ML-HSE06 + spin-orbit coupling gives In0.6875Al0.3125As0.8125P0.1875/Cd0.1875Mg0.8125S on InP(001) (remark: this method failed a lab check) a CBO (Cd₀.₁₈₇₅Mg₀.₈₁₂₅S − In₀.₆₈₇₅Al₀.₃₁₂₅As₀.₈₁₂₅P₀.₁₈₇₅) of 0.52 eV. ML-HSE06 + spin-orbit coupling predicts that the interface of InₓAl₁₋ₓAs (x = 0.6875) with Al₀.₁₂₅Ga₀.₈₇₅As₀.₆₂₅Sb₀.₃₇₅ on a (001) InP substrate (remark: this method failed a lab check) has a CBO (Al₀.₁₂₅Ga₀.₈₇₅As₀.₆₂₅Sb₀.₃₇₅ − In₀.₆₈₇₅Al₀.₃₁₂₅As) of 0.22 eV. ML-HSE06 + spin-orbit coupling gives the interface of GaSb with MgS₁₋ₓSeₓ (x = 0.8125) on a (001) InP substrate (remark: this method failed a lab check) a CBO (MgS₀.₁₈₇₅Se₀.₈₁₂₅ − GaSb) of 0.10 eV. ML-HSE06 + spin-orbit coupling gives In0.25Ga0.75As0.8125P0.1875/GaAs on Al0.625Ga0.375P(110) (remark: this method failed a lab check) a CBO (GaAs − In₀.₂₅Ga₀.₇₅As₀.₈₁₂₅P₀.₁₈₇₅) of 0.19 eV.